Estimated by a model fitted to DFT

Within ML-predicted HSE06, a complex of a single Be atom replacing Ga and a single N interstitial at nearest-neighbour separation in wurtzite GaN (P63mc) is found to have a binding energy with the Fermi level at the conduction band's bottom of 0.34 eV.

Within ML-predicted HSE06, the I-on-O substitution and the Cl_O substitutional defect side by side in monoclinic ZrO2 is found to have a binding energy (positive if they attract) (Cl_O(0) + I_O(-1) → Cl_O–I_O(-1)) of 0.6 eV.

The first-neighbour pair formed by Li on the Al sublattice and an extra Be atom between lattice sites in alpha-Al2O3 was studied in ML-HSE06, where its binding energy (Fermi level at mid-gap) equals 2.81 eV.

Within ML-predicted HSE06, a vacancy of C next to interstitial Ni in 4H-SiC is found to have an energy released by the reaction v_C(0) + Ni_i(0) → v_C–Ni_i(0) of 2.18 eV.

Within ML-HSE06, a Re_Ti substitution beside fluorine in place of one oxygen atom in rutile TiO2 is found to have a complex binding energy for total charge -1 of 0.03 eV.

Within estimated HSE06, Ge at a Si site next to Re replacing a Si atom in quartz (SiO2) (P3221) is found to have a charge-conserving binding energy for Ge_Si(0) + Re_Si(+2) → Ge_Si–Re_Si(+2) of -0.01 eV.

Within surrogate HSE06, a Ca atom occupying a Hf site beside Ag replacing a Hf atom in monoclinic HfO2 (P21/c) is found to have a neutral-state association energy of 0.95 eV.

Within surrogate HSE06, Ge on the Zn sublattice and Sn occupying one Ga site on neighbouring sites in crystalline InGaZnO4, with Ga and Zn ordered in rows is found to have a binding energy (positive if they attract) (Ge_Zn(+2) + Sn_Ga(+1) → Ge_Zn–Sn_Ga(+3)) of -0.7 eV.

Substitutional P on the Sn site with the Zn_Sn substitutional defect as its nearest neighbour in rutile SnO2 was studied in surrogate HSE06, where its binding energy (positive if they attract) (between neutral defects) equals 2.97 eV.

One Sr atom in place of a host Hf atom directly beside substitutional Zr on the Hf site in HfZrO4 (Pc) (an ordered alloy) was studied in ML-HSE06, where its binding energy (attraction positive) for Sr_Hf(-2) + Zr_Hf(0) → Sr_Hf–Zr_Hf(-2) equals 0.04 eV.

Within ML-predicted HSE06, interstitial Mn next to a N_i interstitial in diamond cubic Si (Fd-3m) is found to have an association energy for Mn_i(+1) + N_i(0) → Mn_i–N_i(+1) of 2.12 eV.

Within surrogate HSE06, O substituting for Se directly beside the Na_i defect in bulk 2H-WSe2 is found to have a binding energy for all-neutral constituents of 0.03 eV.

A vacancy of C next to interstitial Li in diamond (C) was studied in ML-predicted HSE06, where its binding energy for v_C(-1) + Li_i(+1) → v_C–Li_i(0) equals 4.79 eV.

The Na_i defect next to interstitial N in germanium was studied in ML-estimated HSE06, where its binding energy (positive if they attract) (between neutral defects) equals 1.15 eV.

A single Na interstitial paired with C on the Si sublattice at nearest-neighbour distance in Si2N2O (Cmc21) was studied in ML-estimated HSE06, where its pair binding energy (C_Si(-2) + Na_i(-1) → C_Si–Na_i(-3)) equals 0.77 eV.